These calculated values have been blurred a little, so none is exact

HfO2 (Pca21), Al on Hf's site next to F on O's site by approximate hybrid DFT (HSE06) → binding energy Eb for (Al_Hf-F_O)^{+} from Al_Hf^{0} + F_O^{+} (energy released on pairing) 0.09 eV